Co2MnSi (111) [Fm-3m] on top of MgSe2 (100) [Pa-3]
functional: ML-r²SCAN+rVV10 with HSE06 band edges
remark: this method failed a lab check
Ec − EF at the interface: 1.61 eV

In (110) [I4/mmm] on top of Sr4As2O (001) [I4/mmm]
functional: ML-r²SCAN+rVV10 with HSE06 band edges
remark: this method failed a lab check
Ec − EF at the interface: 0.60 eV

I4/mmm In(101) on Pm-3m CsPbF3(100)
functional: ML-r²SCAN+rVV10 with HSE06 band edges
remark: this method failed a lab check
Ec − EF at the interface: 1.18 eV

MnIr (110) [P4/mmm] on top of Ca3SiO (100) [Pnma]
functional: ML-r²SCAN+rVV10 with HSE06 band edges
remark: this method failed a lab check
Ec − EF at the interface: 0.66 eV

Ni (110) [Fm-3m] on top of ZrS3 (001) [P21/m]
functional: ML-r²SCAN+rVV10 with HSE06 band edges
remark: this method failed a lab check
Ec − EF at the interface: 0.24 eV

LaZn5 (10-10) [P6/mmm] on top of LaCuOSe (102) [P4/nmm]
functional: ML-r²SCAN+rVV10 with HSE06 band edges
remark: this method failed a lab check
Ec − EF at the interface: 1.34 eV

LaRh2 (110) [Fd-3m] on top of RbLaSe2 (10-14) [R-3m]
functional: ML-r²SCAN+rVV10 with HSE06 band edges
remark: this method failed a lab check
Ec − EF at the interface: 0.72 eV

TiW (110) [Fd-3m] [bcc (110)] on top of SrMg2N2 (10-11) [P-3m1]
functional: ML-r²SCAN+rVV10 with HSE06 band edges
remark: this method failed a lab check
Ec − EF at the interface: 1.01 eV